Approximate values from a learned model for real and hypothetical materials.

Formula & Space group & System & Functional & Remark & Result \\
\hline
a-W0.51S0.49 & - & - & ML-r2SCAN & a learned potential made the glass & static dielectric constant 15.6 \\
YSc2ZrAs4 & P2/m, #10 & neutral scandium vacancy defect (Vac_Sc), Sc-rich regime & ML-r2SCAN & - & formation energy 4.40 eV \\
Ag2BeSiS4 & P21 & - & ML-HSE06 & - & formation energy -0.65 eV/atom \\
amorphous Sb91Al9 oxide & - & - & ML-r2SCAN & a learned potential made the glass & predicted gap with tail states 2.39 eV \\